Within ML-r2SCAN meta-GGA, BaSi6/gallium phosphide (110) is found to have an interfacial energy per unit area (γ_int) of -0.20 J/m2.

Within ML-r2SCAN meta-GGA, α-FeSi2/AlGaN2 (10-10) is found to have an interfacial energy per unit area (γ_int) of 1.85 J/m2.

Within ML-r2SCAN meta-GGA, Ca5Si3/AlGaN2 (000-1) is found to have an interfacial energy per unit area (γ_int) of 0.92 J/m2.

Within ML-r2SCAN meta-GGA, Mg2La/gallium arsenide (100) is found to have an interfacial energy per unit area (γ_int) of -1.52 J/m2.

Within ML-r2SCAN meta-GGA, RhPb2/AlGaAs2 (110) is found to have an interfacial energy per unit area (γ_int) of 0.65 J/m2.

Within ML-r2SCAN meta-GGA, V3Rh/cadmium selenide (000-1) is found to have an interfacial energy per unit area (γ_int) of 0.87 J/m2.

Within ML-r2SCAN meta-GGA, MoPt2Si3 on AlGaN2(10-10) is found to have an interfacial energy per unit area (γ_int) of 1.27 J/m2.

Within ML-r2SCAN meta-GGA, Ca2N on ZnS(110) is found to have an interfacial energy per unit area (γ_int) of -1.51 J/m2.

Sr5Si3/In2AsP (110) was studied in ML-r2SCAN meta-GGA, where its interfacial energy per unit area (γ_int) equals -0.84 J/m2.

V3Rh/CdZnTe2 (110) was studied in ML-r2SCAN meta-GGA, where its interfacial energy per unit area (γ_int) equals 1.34 J/m2.

LaPt5 on AlGaN2(0001) was studied in ML-r2SCAN meta-GGA, where its interfacial energy per unit area (γ_int) equals 1.01 J/m2.

Within ML-r2SCAN meta-GGA, HfRu/zinc telluride (110) is found to have an interfacial energy per unit area (γ_int) of 1.06 J/m2.

Within ML-r2SCAN meta-GGA, zirconium nitride/silicon (111), with Se segregation is found to have an interfacial energy per unit area (γ_int) of 1.14 J/m2.

Ti2Ga3 on ZnO(10-10) was studied in ML-r2SCAN meta-GGA, where its interfacial energy per unit area (γ_int) equals -0.33 J/m2.

Within ML-r2SCAN meta-GGA, NbCr2/SiGe (100) is found to have an interfacial energy per unit area (γ_int) of 0.55 J/m2.

Within ML-r2SCAN meta-GGA, CaGe/boron arsenide (110) is found to have an interfacial energy per unit area (γ_int) of 0.08 J/m2.